crystal, space group, functional, estimated volume deformation potential of the minimum direct band gap [eV]
Ga2(SeO4)3, R-3, ML-r²SCAN+U, -4.8
Ca3CoFe4O10, Pca2_1, ML-r²SCAN+U, 2.7